compound, functional, remark, mass density ρm [g/cc]
B0.63Al0.17Si0.11Ti0.09Ox glass, ML-r2SCAN+rVV10, a learned potential made the glass, 2.21